Machine-learning estimates, not calculations

[estimated r2SCAN+rVV10] P63/mmc Cr2AlC(0001) on Pnma SrIn2O4(100) (remark: this method failed a lab check: work of separation): work of separation = 3.5 J/m²
[estimated r2SCAN+rVV10] Au(111)/Zr-terminated CaZrO₃(010) interface (remark: this method failed a lab check: a work of adhesion's change between two substrates): work of separation = 1 J/m²
[estimated r2SCAN+rVV10] Pd(111) [Fm3̄m] on top of Ir(111) [Fm3̄m]: work of separation = 4.8 J/m²
[estimated r2SCAN+rVV10] Pnma SrRuO3(010) on P42/mnm SnO2(100) (remark: this method failed a lab check: work of separation): work of separation = 1.1 J/m²
[estimated r2SCAN+rVV10] HfRu(100) [Pm3̄m] on top of Li₃Sb(100) [Fm3̄m] (remark: this method failed a lab check: work of separation): work of separation = 2.4 J/m²
[estimated r2SCAN+rVV10] TaAs₂(101̄) [C2/m] on top of ScRh₃(100) [Pm3̄m]: work of separation = 3.5 J/m²
[estimated r2SCAN+rVV10] CaHBr(001) [P4/nmm] on top of Ga₂AsP(100) [P4̄m2] [zincblende (110)]: work of separation = 0.2 J/m²
[estimated r2SCAN+rVV10] Sr₃SiO(010) [Pnma] on top of RbBr(100) [Fm3̄m]: work of separation = 0.4 J/m²